Estimates from a network trained on simulations for possibly hypothetical materials

| Formula | Symmetry | Theory | Result |
|---|---|---|---|
| barite-type RaSO4 | - | ML-HSE06 hybrid DFT | electronic permittivity 2.62 |
| B3AsO6 | P212121 | ML-r2SCAN meta-GGA | electronic permittivity by r2SCAN 2.65 |
| In2Si2Ge6Te13S | Pm | ML-r2SCAN meta-GGA | electronic permittivity by r2SCAN 14.2 |
| Ag3Sr2Ba2Sb6I29 | Cc | ML-r2SCAN meta-GGA | electronic permittivity 5.74 |
| TiAl4S8 | C2/m | ML-r2SCANh | electronic permittivity 7.06 |
| NbHgO3N | P21/c | ML-HSE06 hybrid DFT | electronic permittivity 4.76 |
| Ba3Sr2I10 | R-3m | ML-r2SCAN meta-GGA | electronic permittivity by r2SCAN 3.54 |
| CaIn2Sb2 | P63/mmc | ML-HSE06 hybrid DFT | electronic permittivity 13.0 |
| SnZnCa3Sr2F16 | C2/m | ML-r2SCAN meta-GGA | electronic permittivity 2.13 |
| AlZnGaSi3Te2Se8 | P-1 | ML-r2SCAN meta-GGA | electronic permittivity 5.65 |
| Pd4Co2Sm2Sr9O23 | Fm-3m | ML-r2SCAN meta-GGA | electronic permittivity 6.05 |
| Zr6Te22P14S17 | R3 | ML-HSE06, on the structure from r2SCAN+rVV10 | electronic permittivity in HSE06 8.1 |